According to ML-DFT (r2SCAN), Sn3Ta4O13 (R3m, No. 160) has a predicted electronic band gap of 2.4 eV.
At the ML-r²SCAN+rVV10 level, La2ZnSb4 (I4/mcm) shows a predicted electronic band gap of 0.0 eV.
At the ML-r²SCAN+rVV10 level, Ti2As2Se (P4/nmm, No. 129) shows a predicted electronic band gap of 0.0 eV.
According to ML-DFT (r2SCAN), CoGaGe2 (P-3m1) has a predicted electronic band gap of 0.0 eV.
According to ML-DFT (r2SCAN), PdSi23O48 (C2) has a predicted electronic band gap of 1.2 eV.
At the ML-DFT (r2SCAN) level, TlThVTe5 (Pmma, No. 51) shows a predicted electronic band gap of 0.0 eV.
At the ML-DFT (r2SCAN) level, V2Ta4Sn3C3 (C2/c, No. 15) shows a predicted electronic band gap of 0.0 eV.
According to ML-DFT (r2SCAN), W2Rh3Zn (P4/mmm, No. 123) has a predicted electronic band gap of 0.0 eV.
At the ML-DFT (r2SCAN) level, Ba2YScS5 (Cmc21) shows a predicted electronic band gap of 2.0 eV.
According to ML-r²SCAN+rVV10, PaZrI6 (P-31m, No. 162) has a predicted electronic band gap of 0.3 eV.
At the ML-DFT (r2SCAN) level, Zr4Mn2GeB3 (Fddd) shows a predicted electronic band gap of 0.0 eV.
At the ML-r²SCAN+rVV10 level, RbCa3MgGeBr11 (P21/m, No. 11) shows a predicted electronic band gap of 4.0 eV.
At the ML-DFT (r2SCAN) level, Sc6Rh2Pt (Immm, No. 71) shows a predicted electronic band gap of 0.0 eV.
According to ML-DFT (r2SCAN), CsTh6Al7Si11 (P-6m2) has a predicted electronic band gap of 0.0 eV.
At the ML-DFT (PBEsol) level, HfSn3O8 (P21212, No. 18) shows a predicted electronic band gap of 2.0 eV.
At the ML-DFT (r2SCAN) level, ZrP2O7 (P21/c, No. 14) shows a predicted electronic band gap of 5.4 eV.